Estimates for ideal, clean interfaces

formula, method, remark, work of separation [J/m²]
P63/mmc Ti(0001) on R-3m NaHoS2(10-11), ML-estimated r²SCAN+rVV10, this method failed a lab check: work of separation, 1.82